Estimates for ideal, clean interfaces

## film of BeSe (110) on Zn2SnO4 (100) [spinel (110)]
ML-r2SCAN+rVV10 results
work of separation (WoS): 1.7 J/m2

## film of Al (111) on NiSb (10-11)
ML-r2SCAN+rVV10 results
work of separation (WoS): 2.45 J/m2

## film of TiAl (101) on Ag2SO4 (011)
ML-r2SCAN+rVV10 results
remark: this method failed a lab check: work of separation
work of separation (WoS): 2.01 J/m2

## film of Ti3Al (10-10) on TiSb2 (112)
ML-r2SCAN+rVV10 results
work of separation (WoS): 3.26 J/m2

## Nb2O5 (100) (B-type pentoxide type) with a Ce (001) overlayer
ML-r2SCAN+rVV10 results
remark: this method failed a lab check: a work of adhesion's change between two substrates
interfacial cleavage energy: 2.48 J/m2

## film of TiTc (100) on PtIn2 (110)
ML-r2SCAN+rVV10 results
work of separation (WoS): 2.91 J/m2

## film of BaNbO3 (100) on WSe2 (0001)
ML-r2SCAN+rVV10 results
remark: this method failed a lab check: work of separation
work of separation (WoS): 1.05 J/m2

## film of VP (10-10) on NiB (010)
ML-r2SCAN+rVV10 results
work of separation (WoS): 2.29 J/m2

## film of IrGe (001) on Al (100)
ML-r2SCAN+rVV10 results
work of separation (WoS): 3.01 J/m2

## film of LaRu2 (111) on Mg2PN3 (100)
ML-r2SCAN+rVV10 results
remark: this method failed a lab check: work of separation
work of separation (WoS): 1.62 J/m2

## film of MnAl (001) on Sr2Sn (001)
ML-r2SCAN+rVV10 results
remark: this method failed a lab check: work of separation
work of separation (WoS): 1.39 J/m2

## film of Cr3Si (110) on BaPdS2 (110)
ML-r2SCAN+rVV10 results
remark: this method failed a lab check: work of separation
work of separation (WoS): 2.38 J/m2

## film of PtGe2 (101) on KBr (110)
ML-r2SCAN+rVV10 results
remark: this method failed a lab check: work of separation
work of separation (WoS): 0.38 J/m2

## film of TiRe (100) on Ta2Si (101)
ML-r2SCAN+rVV10 results
work of separation (WoS): 5.91 J/m2

## film of ZrSiS (001) on Y2C3 (100)
ML-r2SCAN+rVV10 results
work of separation (WoS): 1.5 J/m2

## film of Rh (100) on RbHoS2 (0001)
ML-r2SCAN+rVV10 results
remark: this method failed a lab check: work of separation
work of separation (WoS): 0.44 J/m2

## film of WC (10-11) on AlSb (111)B
ML-r2SCAN+rVV10 results
remark: this method failed a lab check: work of separation
work of separation (WoS): 2.72 J/m2

## film of BaAg2 (011) on Ti3AlC2 (0001)
ML-r2SCAN+rVV10 results
work of separation (WoS): 2.04 J/m2

## film of HgCdTe2 (001) [zincblende (100)] on trigonal Pr2O3 (0001)
ML-r2SCAN+rVV10 results
work of separation (WoS): 0.53 J/m2

## I4/m Ti5Se4(100) on P63/mmc NiAs(10-10)
ML-r2SCAN+rVV10 results
work of separation (WoS): 1.34 J/m2

## film of ScSi (001) on CeO2 (111)
ML-r2SCAN+rVV10 results
remark: this method failed a lab check: work of separation
work of separation (WoS): 1.89 J/m2

## film of Pt2Si3 (0001) on ZrMo2 (111)
ML-r2SCAN+rVV10 results
work of separation (WoS): 4.36 J/m2

## film of Sn (100) on ZrNi3 (10-11)
ML-r2SCAN+rVV10 results
work of separation (WoS): 3.39 J/m2

## Pnma PtGe(001) on Ibam SiS2(110)
ML-r2SCAN+rVV10 results
remark: this method failed a lab check: work of separation
work of separation (WoS): 0.26 J/m2